Machine-learning estimates, not calculations

compound & theory & remark & work of separation [J/m²] \\
\hline
Cmcm ScGe$_2$(010) on R$\bar{3}$m RbHoS$_2$(11$\bar{2}$0) & surrogate r²SCAN+rVV10 & this method failed a lab check: work of separation & 1 \\